ML-HSE gives nitrogen at the selenium position in ZnGa2Se4 (zinc gallium selenide) [I-4, no. 82] (remark: further charges may be stable) an acceptor ionization energy (0/-) of 0.78 eV. ML-HSE gives tin at the silicon position in Os2Si3 (osmium sesquisilicide) [Pbcn, no. 60] (remark: further charges may be stable) an acceptor ionization energy (0/-) of 1.48 eV.